Learned estimates of DFT results (not calculations):

With ML-r²SCAN+U, we obtain for MoTi2TaO6 (R3) an electron mass m* in the basal (ab) plane of 5.2 m_0.
Calculations on Sr3SiO5 (strontium oxyorthosilicate) (P63mc) with ML-r2SCAN yield an electron mass m* in the basal (ab) plane of 0.50 m_0.